We used a machine-learned model to estimate what the named method would give for every value below; these are not calculations or measurements. Some random noise has been added.

Property: binding energy of the complex (neutral pair from neutral constituents, positive if bound); system: hydrogen substituting for oxygen complexed with an interstitial ruthenium atom in α-quartz GeO2; ML-HSE06 value: 3.82 eV.
The ML-HSE06 complex binding energy for neutral pair from neutral constituents (isolated defects minus complex) for the Te_P–Feᵢ complex in ZB InP is about 0.1 eV.
The entry for a complex of a substitutional Sb atom and the B interstitial in diamond (C) records the ML-HSE06 pairing energy (positive means attraction) for neutral defects as 2.4 eV.
ML-HSE06 puts the binding energy of the complex (neutral defects, energy released on pairing) for the (F_N–Pd_i) defect complex in c-BN at 4.3 eV.
ML-HSE06 predicts the binding energy for neutral pair from neutral constituents (positive if bound) for the complex formed by As incorporated on the S sublattice and Sn incorporated on the Mo sublattice (As$_\text{S}$–Sn$_\text{Mo}$) in 2H-molybdenum(IV) sulfide to be about -0.2 eV.
ML-HSE06 puts the Eb (isolated defects minus complex) for neutral pair from neutral constituents for the Pt-Pd pair (Pt(i)–Pd(Al)) in alpha-Al2O3 (R-3c) at 2.1 eV.
Q: What is the ML-HSE06 binding energy Eb (neutral defects, energy cost of separating the pair) for the complex formed by a N interstitial and substitutional Mo on the Ti site in tetragonal SrTiO3? A: 1.59 eV.
This section concerns the Fe interstitial paired with the Al interstitial (Fe_{i}–Al_{i}) in GaP, whose binding energy (positive if they attract) (between neutral defects) in ML-HSE06 is 1.23 eV.
Within the ML-HSE06 approximation, the binding energy (positive if they attract) (between neutral defects) for a pair made of Ba on the B site and S on the N site in c-boron nitride takes the value 2.21 eV.
Q: What is the ML-HSE06 binding energy for neutral defects (positive means attraction) for As on Ti's site next to Mo on Ti's site in anatase TiO2 (I41/amd)? A: 2.7 eV.
